A fitted model's guesses for materials that may not exist (not simulated directly).

La2CoRh4Cd3 (space group P-4m2, #115) by ML-r2SCAN meta-GGA → Js 0.064 T